ML-r2SCAN+rVV10 gives Im-3m Fe(110) on R-3m NaHF2(01-12) (remark: this method failed a lab check) a work per unit area to separate the interface into two free surfaces of 0.37 J m-2.
ML-r2SCAN+rVV10 gives Tl3SbS3 (space group C2) (temperature: 300) an isotropic average of the lattice thermal conductivity tensor at room temperature without isotopic disorder (phonon Boltzmann equation, r2SCAN meta-GGA) of 0.41 W/(m K).